Estimated by a model fitted to DFT

formula & space group & case & theory & result \\
\hline
4H-SiC & P63mc & Ca on C's site next to N on C's site & estimated hybrid DFT (HSE06) & E$_b$ (positive means attraction) for (Ca$_{\mathrm{C}}$–N$_{\mathrm{C}}$)$^{2+}$ from Ca$_{\mathrm{C}}^{+}$ + N$_{\mathrm{C}}^{+}$ 0.33 eV \\
diamond (carbon) & - & B$_{\mathrm{C}}$-Br$_{\mathrm{C}}$ & ML-predicted hybrid DFT (HSE06) & E$_b$ (positive means attraction) for neutral pair from neutral constituents 5.59 eV \\
cuprite (cuprous oxide) & - & Ga$_{\mathrm{Cu}}$-K$_{\mathrm{i}}$ & ML-hybrid DFT (HSE06) & E$_b$ (positive means attraction) for (Ga$_{\mathrm{Cu}}$–K$_{\mathrm{i}}$)$^{+}$ from Ga$_{\mathrm{Cu}}^{0}$ + K$_{\mathrm{i}}^{+}$ 0.1 eV \\
sapphire (alumina) & - & Cu$_{\mathrm{i}}$-Ni$_{\mathrm{i}}$ & ML-estimated hybrid DFT (HSE06) & E$_b$ (positive means attraction) for (Cu$_{\mathrm{i}}$–Ni$_{\mathrm{i}}$)$^{2+}$ from Cu$_{\mathrm{i}}^{+}$ + Ni$_{\mathrm{i}}^{+}$ -0.02 eV \\
monoclinic gallium oxide & - & Mg$_{\mathrm{Ga}}$-P$_{\mathrm{Ga}}$ & surrogate hybrid DFT (HSE06) & E$_b$ (positive means attraction) for neutral pair from neutral constituents 3.41 eV \\
indium phosphide (InP) & - & Se$_{\mathrm{P}}$-Cr$_{\mathrm{i}}$ & ML-hybrid DFT (HSE06) & E$_b$ (positive means attraction) for Fermi level at the valence band maximum -0.73 eV \\
monoclinic zirconia & P2$_1$/c, #14 & Y$_{\mathrm{Zr}}$-N$_{\mathrm{i}}$ & ML-hybrid DFT (HSE06) & E$_b$ (positive means attraction) for Fermi level in the middle of the gap 0.38 eV \\
c-boron nitride & - & Sc$_{\mathrm{B}}$-V$_{\mathrm{B}}$ & ML-estimated hybrid DFT (HSE06) & E$_b$ (positive means attraction) for neutral pair from neutral constituents 1.26 eV \\
aluminum nitride (AlN) & - & Hf$_{\mathrm{Al}}$-Sn$_{\mathrm{Al}}$ & ML-hybrid DFT (HSE06) & E$_b$ (positive means attraction) for (Hf$_{\mathrm{Al}}$–Sn$_{\mathrm{Al}}$)$^{2+}$ from Hf$_{\mathrm{Al}}^{+}$ + Sn$_{\mathrm{Al}}^{+}$ -0.56 eV \\
β-silicon nitride & - & P$_{\mathrm{Si}}$-C$_{\mathrm{i}}$ & ML-estimated hybrid DFT (HSE06) & E$_b$ (positive means attraction) for (P$_{\mathrm{Si}}$–C$_{\mathrm{i}}$)$^{-}$ from P$_{\mathrm{Si}}^{+}$ + C$_{\mathrm{i}}^{2-}$ 2.61 eV \\
silicon (Si) & - & Co$_{\mathrm{Si}}$-Te$_{\mathrm{Si}}$ & ML-estimated hybrid DFT (HSE06) & E$_b$ (positive means attraction) for Fermi level at the conduction band minimum 1.2 eV \\
cubic yttrium oxide & - & S$_{\mathrm{O}}$-W$_{\mathrm{Y}}$ & ML-predicted hybrid DFT (HSE06) & E$_b$ (positive means attraction) for (S$_{\mathrm{O}}$–W$_{\mathrm{Y}}$)$^{2+}$ from S$_{\mathrm{O}}^{0}$ + W$_{\mathrm{Y}}^{2+}$ 0.82 eV \\